Machine-learning estimates, not calculations

At the surrogate r2SCAN+rVV10 level, cubic AlAs(100) deposited on cubic Co3O4(100) shows a work of separation of 3.3 J/m². At the surrogate r2SCAN+rVV10 level, rhombohedral SbI3(01-12) deposited on tetragonal Ca3BN3(110) shows a work of separation of 0.5 J/m². At the surrogate r2SCAN+rVV10 level, P-6m2 WC(11-20) on Pnma NdBO3(100) (remark: this method failed a lab check: work of separation) shows a work of separation of 1.9 J/m². At the surrogate r2SCAN+rVV10 level, cubic TiN(100) deposited on hexagonal Pt2Si3(0001) shows a work of separation of 1.5 J/m². According to surrogate r2SCAN+rVV10, I4/mcm Ta2B(001) on P4/mmm BaNb4O6(100) has a work of separation of 4.3 J/m². At the surrogate r2SCAN+rVV10 level, the molybdenum disilicide-structured MoSi2(101)/Hf(0001) interface (remark: this method has passed no lab check, and failed one on pairs that react) shows a work of separation of 4.2 J/m². At the surrogate r2SCAN+rVV10 level, tetragonal Ca4As2O(001) deposited on orthorhombic Te2SO7(110) shows a work of separation of 1.2 J/m². At the surrogate r2SCAN+rVV10 level, cubic Nb3Al2C(110) deposited on orthorhombic Cu2GeTe3(010) shows a work of separation of 2.3 J/m². According to surrogate r2SCAN+rVV10, rhombohedral CaPtF6(01-12) deposited on tetragonal CuAlS2(101) has a work of separation of 0.9 J/m². According to surrogate r2SCAN+rVV10, ε-GaSe(0001) deposited on cubic ZnS(111)B has a work of separation of 0.3 J/m². At the surrogate r2SCAN+rVV10 level, face-centered cubic Au(111) deposited on cubic V3Si(111) shows a work of separation of 3.5 J/m². According to surrogate r2SCAN+rVV10, cubic NiAl(110) deposited on layered hexagonal MgMoN2(0001) (remark: this method failed a lab check: work of separation) has a work of separation of 2 J/m². At the surrogate r2SCAN+rVV10 level, Ni(001) on TiSi(210) (FeB structure) (remark: this method has passed no lab check, and failed one on pairs that react) shows a work of separation of 4.6 J/m². At the surrogate r2SCAN+rVV10 level, tetragonal BaO2(001) deposited on α-Li2O(111) shows a work of separation of 0.4 J/m². According to surrogate r2SCAN+rVV10, cubic TiIr3(111) deposited on cubic Co2MnSi(110) has a work of separation of 4.8 J/m². According to surrogate r2SCAN+rVV10, CuAu(101) on In2O3(0001) (corundum structure) (remark: this method failed a lab check: a work of adhesion's change between two substrates) has a work of separation of 1.2 J/m².